* SrSnO3–KNb0.5Ta0.5O3 heterointerface grown on GdScO3(001): an ML model of a dielectric-dependent hybrid + SOC (remark: this method failed a lab check) conduction band lineup (KTa0.5Nb0.5O3 measured from SrSnO3) -0.72 eV
* β-Ga1.25Al0.75O3–β-AlGaO3 heterointerface grown on β-Al0.25In0.25Ga1.5O3(010): an ML model of a dielectric-dependent hybrid + SOC (remark: this method failed a lab check) conduction band lineup (β-AlGaO3 measured from β-Al0.75Ga1.25O3) 0.30 eV
* β-Al0.75In0.5Ga0.75O3–β-Al1.25In0.25Ga0.5O3 heterointerface grown on β-Al0.5In0.5GaO3(001): an ML model of a dielectric-dependent hybrid + SOC (remark: this method failed a lab check) conduction band lineup (β-Al1.25In0.25Ga0.5O3 measured from β-Al0.75In0.5Ga0.75O3) 0.49 eV
* AgNbO3–PbTi0.5Hf0.5O3 heterointerface grown on PbZr0.5Hf0.5O3(001): an ML model of a dielectric-dependent hybrid + SOC (remark: this method failed a lab check) conduction band lineup (PbHf0.5Ti0.5O3 measured from AgNbO3) 1.03 eV
* KNbO3/SrZr0.25Sn0.75O3 on SrTiO3(001): an ML model of a dielectric-dependent hybrid + SOC (remark: this method failed a lab check) conduction band lineup (SrZr0.25Sn0.75O3 measured from KNbO3) 2.27 eV
* PbSn0.25Hf0.75O3–Bi0.5La0.5LuO3 heterointerface grown on KTa0.75Sb0.25O3(001): an ML model of a dielectric-dependent hybrid + SOC (remark: this method failed a lab check) conduction band lineup (La0.5Bi0.5LuO3 measured from PbHf0.75Sn0.25O3) 1.26 eV
* LaInO3/AgSbO3 on LaScO3(001): an ML model of a dielectric-dependent hybrid + SOC (remark: this method failed a lab check) conduction band lineup (AgSbO3 measured from LaInO3) -3.27 eV
* SrTi0.5Hf0.5O3–AgSb0.25Nb0.75O3 heterointerface grown on AgTaO3(001): an ML model of a dielectric-dependent hybrid + SOC (remark: this method failed a lab check) conduction band lineup (AgNb0.75Sb0.25O3 measured from SrHf0.5Ti0.5O3) -1.49 eV
* β-Ga0.5Al1.5O3–β-Ga1.25Al0.75O3 heterointerface grown on β-AlIn0.25Ga0.75O3(001): an ML model of a dielectric-dependent hybrid + SOC (remark: this method failed a lab check) conduction band lineup (β-Al0.75Ga1.25O3 measured from β-Al1.5Ga0.5O3) -0.66 eV
* NaTaO3–LaAlO3 heterointerface grown on SrHfO3(001): an ML model of a dielectric-dependent hybrid + SOC (remark: this method failed a lab check) conduction band lineup (LaAlO3 measured from NaTaO3) 1.18 eV
* BiScO3–SrHfO3 heterointerface grown on YSc0.25In0.75O3(001): an ML model of a dielectric-dependent hybrid + SOC (remark: this method failed a lab check) conduction band lineup (SrHfO3 measured from BiScO3) 1.67 eV
* BaSnO3/La0.5Y0.5ScO3 on Ca0.5Pb0.5SnO3(001): an ML model of a dielectric-dependent hybrid + SOC (remark: this method failed a lab check) conduction band lineup (La0.5Y0.5ScO3 measured from BaSnO3) 3.40 eV